Neither calculated nor measured, every value below is a machine-learned model's estimate of what the named method would find. Some random noise has been added.

The value we adopt for the ML-HSE06 hybrid DFT association energy (neutral defects, isolated defects minus complex) of Nb on Zn's site next to interstitial Cr in zinc-blende ZnSe (F-43m) is about 2.5 eV.
Note on an interstitial Pt atom at the junction of Ta and SiGe(110) (remark: an idealized interface): minimum segregation energy (interface minus semiconductor interior, at the most favourable site) with ML-r2SCAN meta-GGA is -2.3 eV.
For reference, the ML-HSE06 hybrid DFT binding energy (positive if they attract) (between neutral defects) for the complex formed by a substitutional F atom and a substitutional Ni atom in Si-I is 2.1 eV.
Within the ML-r2SCAN meta-GGA approximation, the dopant segregation energy (positive if the dopant prefers the semiconductor interior to every interface site) for Pd on Ge(001) with one Ti atom in an interstitial position at the interface (remark: an idealized interface) takes the value -2.30 eV.
Turning to the Ru-vacancy pair (Ruᵢ–V_B) in cubic boron arsenide, the ML-HSE06 hybrid DFT binding energy (positive if they attract) (between neutral defects) amounts to 4.34 eV.
ML-r2SCAN meta-GGA puts the impurity-modified work of separation for Zn(0001) on AlF₃(112̄0) (rhombohedral trifluoride type) with H at a coverage of 0.71 ML between them (remark: not checked against measurements) at 0.02 J/m².
The ML-HSE06 hybrid DFT E_bind (energy cost of separating the pair) for neutral pair from neutral constituents for a substitutional Mg impurity complexed with Hf at an interstitial site in silicon-I is 2.4 eV.
This section concerns the (Mn_Zn–Mnᵢ) defect complex in zinc telluride (F4̄3m), whose binding energy of the complex for neutral pair from neutral constituents (isolated defects minus complex) in ML-HSE06 hybrid DFT is about 2.6 eV.
